Machine-learning estimates, not calculations

| Formula | Method | Remark | Work per unit area to separate the interface into two free surfaces [J m⁻²] |
|---|---|---|---|
| I4/mmm La2BiO2(101) on P63mc MgTe(11-20) | ML-r2SCAN+rVV10 | this method failed a lab check: work of separation | 0.67 |
| TaIr3(100) [Pm-3m] deposited on SrPd5(10-10) [P6/mmm] | ML-r2SCAN+rVV10 | - | 4.55 |
| RuTe2(100) [Pa-3] deposited on CdSe(110) [F-43m] | ML-r2SCAN+rVV10 | - | 0.59 |
| Sr2Ru3O10(100) [C2/m] deposited on InVO4(010) [Cmcm] | ML-r2SCAN+rVV10 | this method failed a lab check: work of separation | 0.88 |